# Predictions of a model fitted to DFT for real and hypothetical materials (not calculations)

| Crystal | Space group | Case | Theory | Remark | Result |
|---|---|---|---|---|---|
| Y2SnSe4 | R-3m | (01-18) surface, from the bulk band edges | ML-HSE06 | - | ionisation energy 5.02 eV |
| La2AlInCo2Si4 | P3m1, no. 156 | - | ML-r²SCAN | - | modulus of rigidity 58 GPa |
| ordered Ga0.5Al0.5F3 | R-3, no. 148 | Mg on the Ga site (Mg(Ga)) | ML-r²SCAN with HSE06 band edges | further charges may be stable | (−/0) charge transition level above the VBM 3.06 eV |
| CsHoBeTe3 | Cmcm, no. 63 | - | ML-r²SCAN+rVV10 and PBEsol+U | - | optical permittivity ε_opt 6.46 |
| Si0.6Ta0.26La0.14O2.06 glass | - | - | ML-r²SCAN | a learned potential made the glass | estimated band gap (tail states included) 4.06 eV |
| K2MnNb2O7 | P-421m | - | ML-r²SCAN+U | - | hole effective mass m_h* 14.9 m0 |
| K4Bi4H12C9Br5Cl | P-1, no. 2 | - | ML-r²SCAN+rVV10 | - | hole effective mass m_h* 1.77 m0 |
| Zn2GeSiP4 | I-4, no. 82 | Sb on the Si site (Sb(Si)) | ML-r²SCAN with HSE06 band edges | further charges may be stable | (0/+) charge transition level above the VBM 1.56 eV |
| BaLi2HfTe3Se | P1, no. 1 | - | ML-r²SCAN+rVV10 | - | average electron effective mass 0.63 m0 |
| Zr-ended ZrB2(0001)–Ir(001) interface | - | - | ML-r²SCAN+rVV10 | this method failed a lab check | work of separation (WoS) 6.38 J/m2 |
| Ti3Hg2Pd8Rh3 | F-43m | - | ML-HSE06 | - | estimated energy gap 0.00 eV |
| AlAsSb (Sb content 81.25%)/InAsSb (Sb content 12.5%) heterojunction, strained to GaSb (001) | - | - | ML-HSE06+SOC | this method failed a lab check | valence band step from the second layer to the first layer -0.03 eV |
| amorphous Bi32Se68 | - | - | ML-r²SCAN+rVV10 | a learned potential made the glass | material density 6.00 g/cm^3 |
| NiSi2(111)/ML h-BN | - | - | ML-r²SCAN+rVV10 with HSE06 band edges | this method failed a lab check | n-type SBH 3.20 eV |
| Mg3SiO5 | R32 | - | ML-GGA-PBEsol | - | bulk modulus 131 GPa |
| ZnCdPo2S6 | R-3 | - | ML-r²SCAN | - | ΔH_f -0.33 eV per atom |
| ZrNb2N2(0001) surface | R-3m, no. 166 | - | ML-r²SCAN | - | WF 4.43 eV |
| CsGdZnSe3 | Immm, no. 71 | - | ML-r²SCAN | - | estimated energy gap 2.46 eV |
| monolayer SnSe2 on CoSi2(110) | - | - | ML-r²SCAN+rVV10 | - | work per unit area to rigidly separate the interface 3.51 J/m2 |
| Nd0.6Zn0.4O1.3–GaN interface | - | - | ML-r²SCAN with hybrid band edges | a learned potential made the glass; this method failed a lab check; 4f levels left out | conduction band step from the semiconductor to the insulator 0.74 eV |
| Ag2MgF4 | I4/mmm, no. 139 | - | ML-r²SCAN | - | modulus of rigidity 17.6 GPa |
| amorphous Te90As10 oxide | - | - | ML-r²SCAN | a learned potential made the glass | dielectric constant κ (static) 22.5 |
| K2CaPbO4 | P2/c, no. 13 | - | ML-HSE06 | - | estimated energy gap 2.88 eV |
| V2Ga5/H-terminated diamond(100) Schottky contact | - | - | ML-r²SCAN | - | specific interface energy γ_i 1.51 J/m2 |
| Zn2MgS3 | Pma2, no. 28 | - | ML-r²SCAN | without LO-TO splitting | ω_max(Γ) 365 cm⁻¹ |
| InGaSb (In content 6.25%)/InGaSb (In content 18.75%) heterojunction, strained to GaSb (001) | - | - | ML-HSE06+SOC | this method failed a lab check | conduction band step from the first layer to the second layer -0.03 eV |
| HfMg2Ta5Ti2Al2N14 | Amm2 | (011) surface | ML-r²SCAN | - | WF 3.85 eV |
| La3AlO(130) surface | Cmcm, no. 63 | - | ML-r²SCAN | - | ΔE_ads(H2O) at the r²SCAN level -0.93 eV |
| TiSe2/ML h-BN | - | - | ML-r²SCAN+rVV10 with HSE06 band edges | this method failed a lab check | n-type SBH 3.99 eV |
| YIr2/InAlAs2(001) Schottky contact | - | - | ML-r²SCAN | - | specific interface energy γ_i 0.42 J/m2 |
| HfAu3 | Pm-3m, no. 221 | neutral vacant Au site (Va(Au)), μ_Au at the Au-rich limit | ML-r²SCAN | - | defect formation energy 0.95 eV |
| Fm-3m TiN(100) on Cc BiScO3(010) | - | - | ML-r²SCAN+rVV10 | this method failed a lab check | work of interfacial separation 1.74 J/m2 |